Estimates, from a fitted model

# ML-estimated band gap energy [eV]; ML-estimated thermal conductivity κ [W/mK]
Al2Se2.6S0.4 is 3.26 1.73
AlP0.75N0.25 is 1.96 14.2
Al2C0.2Si1.8Pb2O9 is 4.36 2.11
thallium molybdenum bromide Tl2MoBr6 is 1.61 0.63
InFe(BiO3)2 is 1.89 2.49
K2Zn(SnTe3)2 is 1.06 0.59
Gd3CrCl3O6 (P63/m) is 2.27 2.04
Ag2SbAlS4 is 2.16 0.339
CuNa0.95Li0.05O2 is 1.30 6.5
barium yttrium aluminum telluride Ba2YAlTe5 is 1.46 0.64
Ag6PO5Cl is 2.19 0.73
Cu1.95PtGe0.37Si0.64Se4 is 1.16 1.68
Ba2Pr0.04La0.96GaS5 is 3.17 0.90
FFeO4Y2 is 2.44 4.46
Se0.4O0.6 (P3121) is 3.68 2.54
sodium copper gallium oxide NaCu2GaO4 is 1.81 5.3
cesium indium molybdenum oxide CsInMo2O8 is 4.06 2.25
Cs10S17Sn4Zn4 is 3.09 0.84
Rb2Sn0.97Si0.03Cl6 is 4.36 0.88
CsLu6.94Sc0.06Se11 is 1.68 1.39
strontium ruthenium iridium oxide SrRu1.9Ir0.1O6 is 0.31 5.9
YSCl is 3.83 3.23
LaP2BiO8 is 4.81 1.81
Ce0.65Sm0.35O1.9 is 3.16 6.4